| crystal | method | remark | low-frequency dielectric constant |
|---|---|---|---|
| SiO2-doped WO3 glass (14 mol% SiO2) | ML-r2SCAN meta-GGA | a learned potential made the glass | 10.2 |
| amorphous Si46Mg24Co15B15 oxynitride with 23% N | ML-r2SCAN meta-GGA | a learned potential made the glass | 7.25 |
| TiO2-ZrO2 glass (45 mol% ZrO2, balance TiO2) | ML-r2SCAN meta-GGA | a learned potential made the glass | 27.3 |
| SiO2-Al2O3-SnO2 glass (molar ratio 68.2:17.6:14.1) | ML-r2SCAN meta-GGA | a learned potential made the glass | 5.73 |
| amorphous Al77Si13Bi10 oxide | ML-r2SCAN meta-GGA | a learned potential made the glass | 9.3 |
| amorphous Ti44Zr31Si25 oxide | ML-r2SCAN meta-GGA | a learned potential made the glass | 17.2 |
| amorphous Cu17Se55Te28 | ML-r2SCAN meta-GGA | a learned potential made the glass | 20.2 |
| WO3-PbO-TeO2 glass (molar ratio 37:36:27) | ML-r2SCAN meta-GGA | a learned potential made the glass | 20.0 |
| amorphous B62N25H13 at 2.640 g/cm³ | ML-r2SCAN meta-GGA | a learned potential made the glass | 10.9 |
| Al2O3-SrO-HfO2 glass (molar ratio 40.8:43.7:15.5) | ML-r2SCAN meta-GGA | a learned potential made the glass | 10.7 |
| ZnO-GeO2-SnO2 glass (molar ratio 65:21:14) | ML-r2SCAN meta-GGA | a learned potential made the glass | 12.4 |
| Se50In25Te21Ge4 glass | ML-r2SCAN meta-GGA | a learned potential made the glass | 21.0 |